# A fitted model's guesses (not simulated directly)

ML-r2SCAN with HSE06's shift run on a-Y2O3-SrO (molar ratio 70.9:29.1) (remark: a learned potential made the glass; this method failed a lab check) finished: predicted optical gap E_opt from Tauc extrapolation = 4.96 eV
ML-r2SCAN with HSE06's shift run on amorphous Si60B20Cu12Li8 oxide (remark: a learned potential made the glass; this method failed a lab check) finished: predicted optical gap E_opt from Tauc extrapolation = 5.13 eV
ML-r2SCAN with HSE06's shift run on a-Sn53Te47 (remark: a learned potential made the glass; this method failed a lab check) finished: predicted optical gap E_opt from Tauc extrapolation = 0.35 eV
ML-r2SCAN with HSE06's shift run on a-Te38Ge25Ag23Se14 (remark: a learned potential made the glass; this method failed a lab check) finished: predicted optical gap E_opt from Tauc extrapolation = 0.44 eV
ML-r2SCAN with HSE06's shift run on a-SiO2-B2O3-Al2O3 (molar ratio 83:14.6:2.3) (remark: a learned potential made the glass; this method failed a lab check) finished: predicted optical gap E_opt from Tauc extrapolation = 8.05 eV
ML-r2SCAN with HSE06's shift run on a-Se50As47In3 (remark: a learned potential made the glass; this method failed a lab check) finished: predicted optical gap E_opt from Tauc extrapolation = 1.39 eV
ML-r2SCAN with HSE06's shift run on a-HfO2-Al2O3-SiO2 (molar ratio 56.6:15.6:27.7) (remark: a learned potential made the glass; this method failed a lab check) finished: predicted optical gap E_opt from Tauc extrapolation = 5.85 eV
ML-r2SCAN with HSE06's shift run on a-La2O3-TiO2 (molar ratio 83.5:16.5) (remark: a learned potential made the glass; this method failed a lab check) finished: predicted optical gap E_opt from Tauc extrapolation = 4.71 eV
ML-r2SCAN with HSE06's shift run on a-Al0.65Hf0.21Si0.14O0.77N0.6 (remark: a learned potential made the glass; this method failed a lab check) finished: predicted optical gap E_opt from Tauc extrapolation = 4.23 eV
ML-r2SCAN with HSE06's shift run on a-Y0.42B0.26La0.22Si0.1O0.93N0.42 (remark: a learned potential made the glass; this method failed a lab check) finished: predicted optical gap E_opt from Tauc extrapolation = 3.96 eV
ML-r2SCAN with HSE06's shift run on a-Nb52Se37La11 (remark: a learned potential made the glass; this method failed a lab check) finished: predicted optical gap E_opt from Tauc extrapolation = 2.48 eV
ML-r2SCAN with HSE06's shift run on a-Y2O3-Ta2O5-BaO (molar ratio 92.2:3.9:3.9) (remark: a learned potential made the glass; this method failed a lab check) finished: predicted optical gap E_opt from Tauc extrapolation = 5.13 eV
ML-r2SCAN with HSE06's shift run on amorphous Lu56Bi29Al15 oxide (remark: a learned potential made the glass; this method failed a lab check) finished: predicted optical gap E_opt from Tauc extrapolation = 3.65 eV
ML-r2SCAN with HSE06's shift run on amorphous P91Mg9 oxynitride with 12% N (remark: a learned potential made the glass; this method failed a lab check) finished: predicted optical gap E_opt from Tauc extrapolation = 6.63 eV
ML-r2SCAN with HSE06's shift run on amorphous Si69Ge31 oxide (remark: a learned potential made the glass; this method failed a lab check) finished: predicted optical gap E_opt from Tauc extrapolation = 5.93 eV
ML-r2SCAN with HSE06's shift run on a-Y2O3-HfO2 (molar ratio 78.6:21.4) (remark: a learned potential made the glass; this method failed a lab check) finished: predicted optical gap E_opt from Tauc extrapolation = 5.28 eV